According to ML-r²SCAN+rVV10, NbNaON glass (29.6 at.% Nb, 2.6 at.% Na, 52.9 at.% O and 14.9 at.% N) (remark: a learned potential made the glass) has a ΔE_form of -2.47 eV/atom. At the ML-r²SCAN+rVV10 level, amorphous Zn51Sn28Ag21 oxide (remark: a learned potential made the glass) shows a ΔE_form of -1.48 eV/atom. At the ML-r²SCAN+rVV10 level, N-Al-H glass (34 at.% Al and 22 at.% H, balance N, ρ = 2.021 g/cm³) (remark: a learned potential made the glass) shows a ΔE_form of -1.26 eV/atom. At the ML-DFT-r2SCAN level, glassy Co-Hf (22 at.% Hf, balance Co) (remark: a learned potential made the glass) shows a ΔE_form of -0.07 eV/atom. According to ML-r²SCAN+rVV10, strontium lutetium silicon oxide glass (Lu/(Sr+Lu+Si) = 0.38, Si/(Sr+Lu+Si) = 0.1) (remark: a learned potential made the glass) has a ΔE_form of -3.35 eV/atom. According to ML-DFT-r2SCAN, amorphous Zr69N10W21 (remark: a learned potential made the glass) has a ΔE_form of -0.15 eV/atom. At the ML-r²SCAN+rVV10 level, hafnium silicon tantalum aluminum oxide glass (Si/(Hf+Si+Ta+Al) = 0.22, Ta/(Hf+Si+Ta+Al) = 0.06, Al/(Hf+Si+Ta+Al) = 0.06) (remark: a learned potential made the glass) shows a ΔE_form of -3.47 eV/atom. At the ML-r²SCAN+rVV10 level, Ge-Te-Se glass (23 at.% Te and 14 at.% Se, balance Ge) (remark: a learned potential made the glass) shows a ΔE_form of 0.07 eV/atom.